ML estimates

According to ML-r²SCAN shifted to the HSE06 gap + SOC, orthorhombic barium zirconium trisulfide in Pnma, no. 62 has a maximum theoretical PV efficiency for a 0.5-micrometer-thick absorber (direct absorption only) of 23.4 %.